formula	symmetry	method	remark	result
ErS on AlN(10-10)	-	ML-r2SCAN with HSE06 band edges	this method failed a lab check; 4f levels left out	electron barrier 2.18 eV
glassy Ga–Ta–Te–S (21 at.% Ga, 9 at.% Ta, 12 at.% Te and 58 at.% S)	-	ML-r2SCAN+rVV10	a learned potential made the glass	density 4.21 g/cm³
NbPd$_{6}$Bi	P4/mmm, No. 123	ML-r²SCAN	-	plasma frequency 3.41 eV
P-3m1 SrZn2As2(0001) on P63/mmc MnTe(0001)	-	ML-r2SCAN+rVV10 with HSE06 band edges	-	valence offset (film less substrate) 0.69 eV
PrIn2N3	P1	ML-r²SCAN	4f levels left out	predicted band gap 0.82 eV
Hf$_{2}$BiP	R3m, No. 160	ML-r²SCAN	-	formation energy -0.89 eV per atom
double-layer CoSe	-	ML-r2SCAN+rVV10	this method failed a lab check	work of separation 0.380 J/m²
La8Ta3NSe4	R-3m	ML-r2SCAN+rVV10	-	plasma frequency 2.12 eV